These calculated values have been blurred a little, so none is exact.

Approximate r2SCAN | vacancy-assisted diffusion of substitutional Si on Cu sites in fcc Cu | energy required to form a vacancy | 1.44 eV
Modelling the Tm/AlGaN2(0001) metal-semiconductor junction (remark: this method failed its lab check; 4f levels left out) with approximate r2SCAN with HSE06 band edges, one finds that the EF − Ev at the interface is about 2.82 eV.
Within the approximate r2SCAN (VASP, on a learned potential's structure, grain ang: 15, mesh ang: 45, relaxed ang: 9) approximation, the segregation energy per point defect for a Σ11(113) grain boundary in Rh with H in hole 1 takes the value 0.17 eV.
Estimated E_bind (positive = bound) for neutral pair from neutral constituents for a Nb substitutional on Ti complexed with an Y substitutional on Ti in anatase (TiO2) (approximate HSE06): 2.41 eV.
The approximate r2SCAN+rVV10 with HSE06 band edges number for the conduction-band edge of the top layer above that of the bottom layer of the 2D heterostructure PtSSe/WSeTe is about -1.1 eV.
For the Tc impurity in Au at T = 500 K, we find the approximate r2SCAN intergranular segregation free energy to be about -0.08 eV.
For a Mg substitutional on Ti complexed with a Sr vacancy defect in tetragonal SrTiO3 (remark: sensitive to the host's soft mode; the perfect host can distort, which the reference lacks; the host may rearrange around Mg_Ti–v_Sr(0); the host may rearrange around Mg_Ti(0); the host may rearrange around v_Sr(0)), approximate HSE06 gives the E_bind (positive = bound) for Fermi level at the host's own trapped hole's level as 0.05 eV.
For a Mg substitutional on Al complexed with a Mg substitutional on Al in α-Al2O3 (#167), approximate HSE06 gives the E_bind (positive = bound) for (Mg_Al-Mg_Al)• from Mg_Al× + Mg_Al• as 0.42 eV.
When Cu in an interfacial interstitial site of the Si0.5Ge0.5/Si(001) heterostructure (1.69 x 10^14 cm^-2) (remark: another sort of site lies lower; the alloy is an ordered stand-in) is treated with approximate HSE06, the E_seg (from bulk Si) is 0.04 eV.
The electron Schottky barrier shift ΔφBn obtained with approximate r2SCAN (VASP, relaxed) for S_Si in layer 1 of the a-Ti0.50(Si,Ge)0.50/Si0.5Ge0.5 contact (wide sample 3, site 3, coordination: 2 Ti, 2 Ge, 1 Si) is 0.0 eV.
Entry for the VTe2/single-layer phosphorene contact: approximate r2SCAN+rVV10 energy per unit area to separate the interface into unrelaxed slabs = about 0.2 J/m².
Property: valence-band edge of the film above that of the substrate; system: the InN(11-20) [P6_3mc]/GeO2(110) [P4_2/mnm] interface; approximate r2SCAN+rVV10 with HSE06 band edges value: about 1.4 eV.
In approximate r2SCAN, the ΔEm for migration in the (0 0 1) plane associated with Fe_i migration in wurtzite AlN (q = 0, unpaired electrons: 2) (remark: 2 of the search's elastic bands or relaxations gave no result, which could hide a lower path) is about 0.8 eV.
The approximate HSE06 data give the ε(2−/3−) − Ev for a Li substitutional on Ga complexed with a N substitutional on O in beta-Ga2O3 (#12) as about 3.88 eV.
As for cadmium incorporated on aluminum, gallium or indium sites at the interface between In0.5Al0.5As and the In0.5Ga0.5As(001) substrate (1.44 x 10^14 cm^-2), the substitutional impurity energy on the indium site in the bulk region of In0.5Ga0.5As, referenced to the principal interface site with approximate r2SCAN comes out at 0.1 eV.
With the approximate HSE06 functional, the E_bind (positive = bound) for (La_Zr-Si_Hf)× from La_Zr′ + Si_Hf• for a La substitutional on Zr complexed with a Si substitutional on Hf in monoclinic ordered Hf0.5Zr0.5O2 (#7, atomically ordered alloy) works out to 0.79 eV.
